1. ZnS₀.₂₅Se₀.₅Te₀.₂₅–Al₀.₂₅Ga₀.₇₅As₀.₆₈₇₅Sb₀.₃₁₂₅ heterointerface on a (001) GaP substrate: ML-HSE06 + SOC (remark: this method failed a lab check) valence-band edge of ZnS₀.₂₅Se₀.₅Te₀.₂₅ above that of Al₀.₂₅Ga₀.₇₅As₀.₆₈₇₅Sb₀.₃₁₂₅ -0.97 eV
2. In0.8125Al0.1875As/InP on In0.25Al0.75P(110): ML-HSE06 + SOC (remark: this method failed a lab check) valence-band edge of In₀.₈₁₂₅Al₀.₁₈₇₅As above that of InP 0.50 eV
3. Al₀.₂₅In₀.₇₅As–InP heterointerface on a (001) InAs₀.₉₃₇₅P₀.₀₆₂₅ substrate: ML-HSE06 + SOC (remark: this method failed a lab check) valence-band edge of In₀.₇₅Al₀.₂₅As above that of InP 0.19 eV
4. Hg₀.₃₁₂₅Mg₀.₆₈₇₅Se₀.₁₂₅Te₀.₈₇₅–Cd₀.₈₇₅Hg₀.₁₂₅Te heterointerface on a (001) MgS₀.₁₂₅Se₀.₀₆₂₅Te₀.₈₁₂₅ substrate: ML-HSE06 + SOC (remark: this method failed a lab check) valence-band edge of Hg₀.₃₁₂₅Mg₀.₆₈₇₅Se₀.₁₂₅Te₀.₈₇₅ above that of Hg₀.₁₂₅Cd₀.₈₇₅Te -0.43 eV
5. In₀.₅₆₂₅Ga₀.₄₃₇₅As₀.₆₈₇₅Sb₀.₃₁₂₅–In₀.₄₃₇₅Al₀.₅₆₂₅As₀.₉₃₇₅Sb₀.₀₆₂₅ heterointerface on a (001) InP substrate: ML-HSE06 + SOC (remark: this method failed a lab check) valence-band edge of In₀.₅₆₂₅Ga₀.₄₃₇₅As₀.₆₈₇₅Sb₀.₃₁₂₅ above that of In₀.₄₃₇₅Al₀.₅₆₂₅As₀.₉₃₇₅Sb₀.₀₆₂₅ 0.62 eV
6. Si0.9375Ge0.0625/Si0.21875Ge0.78125 on Si0.71875Ge0.28125(001): ML-HSE06 + SOC (remark: this method failed a lab check) valence-band edge of Si₀.₉₃₇₅Ge₀.₀₆₂₅ above that of Si₀.₂₁₈₇₅Ge₀.₇₈₁₂₅ -0.65 eV
7. AlSb₀.₈₇₅As₀.₁₂₅–Al₀.₂₅Ga₀.₇₅As₀.₀₆₂₅Sb₀.₉₃₇₅ heterointerface on a (110) GaSb substrate: ML-HSE06 + SOC (remark: this method failed a lab check) valence-band edge of AlAs₀.₁₂₅Sb₀.₈₇₅ above that of Al₀.₂₅Ga₀.₇₅As₀.₀₆₂₅Sb₀.₉₃₇₅ -0.38 eV
8. Al₀.₆₂₅In₀.₃₇₅Sb–In₀.₅₆₂₅Ga₀.₄₃₇₅As₀.₅Sb₀.₅ heterointerface on a (001) InAs substrate: ML-HSE06 + SOC (remark: this method failed a lab check) valence-band edge of In₀.₃₇₅Al₀.₆₂₅Sb above that of In₀.₅₆₂₅Ga₀.₄₃₇₅As₀.₅Sb₀.₅ 0.12 eV
9. In₀.₃₁₂₅Al₀.₆₈₇₅As₀.₁₈₇₅P₀.₈₁₂₅–In₀.₆₂₅Al₀.₃₁₂₅Ga₀.₀₆₂₅P heterointerface on a (001) GaAs substrate: ML-HSE06 + SOC (remark: this method failed a lab check) valence-band edge of In₀.₃₁₂₅Al₀.₆₈₇₅As₀.₁₈₇₅P₀.₈₁₂₅ above that of In₀.₆₂₅Al₀.₃₁₂₅Ga₀.₀₆₂₅P -0.11 eV
10. ZnS/In0.4375Ga0.5625As on GaAs(110): ML-HSE06 + SOC (remark: this method failed a lab check) valence-band edge of ZnS above that of In₀.₄₃₇₅Ga₀.₅₆₂₅As -1.61 eV
11. Ga₀.₁₈₇₅Al₀.₈₁₂₅Sb–AlSb₀.₆₈₇₅As₀.₃₁₂₅ heterointerface on a (001) GaSb substrate: ML-HSE06 + SOC (remark: this method failed a lab check) valence-band edge of Al₀.₈₁₂₅Ga₀.₁₈₇₅Sb above that of AlAs₀.₃₁₂₅Sb₀.₆₈₇₅ 0.20 eV
12. AlAs–In₀.₀₆₂₅Al₀.₈₇₅Ga₀.₀₆₂₅As heterointerface on a (001) In₀.₆₈₇₅Ga₀.₃₁₂₅P substrate: ML-HSE06 + SOC (remark: this method failed a lab check) valence-band edge of AlAs above that of In₀.₀₆₂₅Al₀.₈₇₅Ga₀.₀₆₂₅As -0.06 eV